Neural-network predictions for known or invented materials

ML-r2SCAN meta-GGA run on RbH3Cl4 (No. 167) finished: high-frequency dielectric constant ε_∞ = 2.3
ML-r2SCAN meta-GGA run on Mg3(BTe3)2 (Pnnm), neutral Te vacancy, Te-rich finished: formation energy = 2.5 eV
ML-r2SCAN meta-GGA run on Zr3Cd deposited on a-Al2O3 (remark: a learned potential made the glass; this method failed a lab check) finished: Φ_m,eff = 3.7 eV
ML-r²SCAN+rVV10 with HSE06 band edges run on P63/mmc RhTe(10-10) on Pmc21 AlGaN2(100) [wurtzite (11-20)] (remark: this method failed a lab check) finished: n-type Schottky barrier height = 2.2 eV
ML-HSE06 + SOC run on interface of Ga0.9375In0.0625As with Ga0.75Al0.25P grown on InP(001) (remark: this method failed a lab check) finished: ΔE_v (In0.0625Ga0.9375As relative to Al0.25Ga0.75P) = 0.3 eV
ML-r²SCAN+rVV10 run on La2NF2 (No. 164), neutral La vacancy defect (Vac_La), μ_La at the La-rich limit finished: formation energy = 2.6 eV
ML-r²SCAN+rVV10 run on P-3m1 AgScSe2(10-10) covered by Pnma TiSi(210) (remark: this method failed a lab check) finished: work of separation (WoS) = 1.2 J/m^2
ML-r²SCAN, quasi-harmonic to first order run on Zr2CH (No. 156) finished: r²SCAN orientation-averaged coefficient of linear thermal expansion at room temperature = 6 10⁻⁶/K
ML-r²SCAN+rVV10 run on As2Te3 (10-11) (No. 164) finished: IP = 5.0 eV
ML-r²SCAN+rVV10 run on BeC4O4·4H2O (No. 63) finished: bulk modulus = 28 GPa
ML-r²SCAN+rVV10 run on ZrSiS/ML PdSe2 finished: rigid work of separation = 0.3 J/m^2
ML-r²SCAN+rVV10 run on TeMo3S8 (No. 187), Mo–Te exchange defect, charge: 0 finished: formation energy of a pair of neighbouring anti-site defects = 4.2 eV
ML-HSE06 hybrid DFT run on Pb2(SO4)F2 (No. 15) finished: high-frequency dielectric constant ε_∞ = 3.3
ML-HSE06+D3 run on Sn(HF)F2·H2O (No. 36) finished: estimated band gap E_g = 5.3 eV
ML-r2SCAN meta-GGA run on ordered Ta1.5Nb1.5In0.5Ga0.5N6 (No. 11) finished: bulk modulus = 230 GPa
ML-r²SCAN+rVV10 with HSE06 band edges run on P6_422 TaSi2(10-10)/P-31m PbSb2O6(10-12) stack (remark: this method failed a lab check) finished: n-type Schottky barrier height = 0.4 eV